Machine-learning estimates for materials that may not exist (not simulated directly).

Zr₀.₀₄Se₀.₅₇S₀.₃₉ glass was studied in ML-r2SCAN with HSE06's shift (remark: a learned potential made the glass; this method failed a lab check), where its predicted Tauc gap equals 1.66 eV.
A (001) slab of MgZnBr₄ (space group Cmcm) (from the bulk band edges) was studied in ML-HSE06, where its VBM depth below vacuum equals 7.81 eV.
Within an ML model of a dielectric-dependent hybrid+SOC, a Ba₀.₅Sr₀.₅Zr₀.₂₅Hf₀.₇₅O₃/BiScO₃ heterostructure grown on Ba₀.₅Pb₀.₅ZrO₃(001) (remark: this method failed a lab check) is found to have a valence band offset ΔEv (positive if lower in BiScO₃) of -1.04 eV.
Ag₂ZnSiTe₄ (space group I4̄) was studied in ML-r2SCAN+rVV10, where its shear modulus μ equals 16.7 GPa.